Output of a DFT surrogate (not simulated directly):

When Cs3K2P3N2 in P212121 is calculated with ML-r²SCAN+rVV10, the hole mass is 5.0 m_e.
When Si/Si1−xGex (x = 0.03125), strained to Ge (001) is calculated with ML-HSE06+SOC (remark: this method failed a lab check), the electron barrier from the first layer into the second is 0.02 eV.
We ran ML-r²SCAN on Ga dissolved in Al at 550 K and found that its free energy of segregation to grain boundaries is -0.23 eV.
When Cs2PaU2S6 in No. 12 is calculated with ML-r²SCAN+rVV10, the shear modulus is 18.5 GPa.
When ZnSe/ZnS0.75Se0.25 on In0.375Al0.625As(110) is calculated with ML-HSE06+SOC (remark: this method failed a lab check), the hole barrier from the first layer into the second is 0.18 eV.
We ran ML-r²SCAN+rVV10 with HSE06 band edges on P42/mnm CoGa3(001) on R-3m RbLaS2(10-14), fit 2 (remark: this method failed a lab check) and found that its electron barrier is 1.01 eV.
We ran ML-GW (G0W0@r²SCAN) on Ca2MoO5 in No. 42 and found that its predicted band gap is 4.93 eV.
When the (101) surface of Ti4NbB6 in Cmmm is calculated with ML-r²SCAN, the work function is 4.19 eV.
We ran ML-r²SCAN+U on Mn5CoCu2O14 in No. 8 (T/K = 300) and found that its isotopically pure lattice thermal conductivity is 21.9 W/(m K).
When amorphous Ge–Si–S (8 at.% Ge, 30 at.% Si and 62 at.% S) is calculated with ML-r²SCAN+D3 (remark: a learned potential made the glass), the formation energy is -0.52 eV/atom.
When the Si3Ge–amorphous Lu0.7Zr0.3O1.65 interface is calculated with ML-r²SCAN with hybrid band edges (remark: a learned potential made the glass; this method failed a lab check), the electron barrier is 1.99 eV.
We ran ML-r²SCAN on C9H16B10N2 in No. 2 and found that its electronic permittivity is 2.88.
We ran ML-r²SCAN+rVV10 on tetragonal CuAl2(110) on a L12 NbRh3(111) substrate (remark: this method failed a lab check) and found that its work of separation is 4.57 J/m².
When ordered BaAl2Te1.5Se0.5S2(100) in No. 1 is calculated with an ML model of the study of adsorption in HSE06 (starting from r²SCAN+rVV10's structures), the adsorption energy of S by HSE06 is 0.12 eV.
When monolayer WSSe (S side down) on NbSe2 is calculated with ML-r²SCAN+rVV10, the unrelaxed work of separation is 0.30 J/m².
When AlAsTe in P213 (at 300 K) is calculated with ML-r²SCAN, the isotopically pure lattice thermal conductivity is 7.0 W/(m K).
When In0.1875Al0.8125As0.125P0.875/InxAl1−xP (x = 0.125), strained to Ge (110) is calculated with ML-HSE06+SOC (remark: this method failed a lab check), the electron barrier from the first layer into the second is -0.07 eV.
We ran ML-r²SCAN on La5Si3 on ZnTe(001) and found that its interface energy is -1.34 J/m².
We ran ML-r²SCAN+U on Y4Mg3TiO14 in R-3m and found that its bulk modulus is 165 GPa.
When Zr on the Y site (Zr_Y) in Sr6Y2In4O15 in No. 5 is calculated with ML-HSE06 (remark: further charges may be stable), the transition level above valence band (0/-1) is 3.83 eV.
When the (10-10) surface of Y5Ru19P12 in P-62m is calculated with ML-r²SCAN, the adsorption energy of H by r2SCAN is -1.10 eV.
We ran an ML model of a learned potential on amorphous Ga–Te (35 at.% Ga and 65 at.% Te) and found that its density is 5.16 g/cm³.
When amorphous Ga–Ge–Si–Se (11 at.% Ga, 15 at.% Ge, 25 at.% Si and 49 at.% Se) is calculated with ML-r²SCAN+D3 (remark: a learned potential made the glass), the predicted gap without tail states is 1.68 eV.
When amorphous W–Ta–Hf (85 at.% W, 10 at.% Ta and 5 at.% Hf) is calculated with ML-r²SCAN (remark: a learned potential made the glass), the formation energy is 0.36 eV/atom.